This document contains no calculations or measurements, only machine-learned estimates of what each named method would give. Some random noise has been added.

As for the CuZn(110)/Sr2TiO4(001) (K2NiF4 structure) interface with an amount of N equivalent to 3/4 ML (remark: not checked against measurements), the film-substrate work of separation (including relaxation, with the impurity remaining on the surface where it is more stable) with surrogate r2SCAN comes out at 0.09 J/m².
In surrogate HSE06, the binding energy (cost of moving the two defects far apart, all species neutral) associated with Cl occupying one P site and an extra Cl atom between lattice sites on neighbouring sites in GaP (F-43m) is 3.31 eV.
Applied to Zr at a site normally held by Si adjacent to the Pd-on-Si substitution in Si (Fd-3m) (remark: all defects neutral), surrogate HSE06 gives the pairwise binding energy as about 2.0 eV.
Surrogate HSE06 predicts the binding energy of the added interstitial for one Zn atom in an interstitial position bound to a vacant site bordered by one Se in substitutional positions in Ge (remark: all defects neutral) to be 3.8 eV.
Estimated relaxed work of adhesion for the Cr(110)-on-MgO(001) (rock salt structure) interface carrying 7.6 atoms/nm² of N (remark: this method failed a lab check: a work of adhesion's change between two substrates) (surrogate r2SCAN+rVV10): 0.6 J/m2.
Going by surrogate HSE06, the pairing energy (isolated neutral defects minus neutral pair, positive if bound) for the first-neighbour pair formed by Cd on the Zn sublattice and Fe on the Zn sublattice in ZnTe (F-43m) should be 0.8 eV.
For the interstitial binding energy (relative to the existing neutral cluster and a distant neutral interstitial, positive if bound) for an interstitial Na atom trapped by the S4V cluster in germanium, the surrogate HSE06 value is 2.3 eV.
The short answer is that the surrogate HSE06 pair stabilization energy (energy saved by combining two neutral defects into a neutral complex) for the nearest-neighbour pair of substitutional Li on the Mo site and substitutional Bi on the S site in bulk 2H-MoS2 is 0.7 eV.
In the case of β-gallia-type Ga2O3(010) covered first with 0.20 ML of B and then with Cu(111) (remark: not checked against measurements), the impurity-modified work of separation from surrogate r2SCAN is about 1.5 J/m2.
